Machine-learning estimates, not calculations

1. 4H-carborundum, complex of a boron substitutional on carbon and a zinc substitutional on silicon: estimated HSE binding energy (positive if they attract) (between neutral defects) 1.46 eV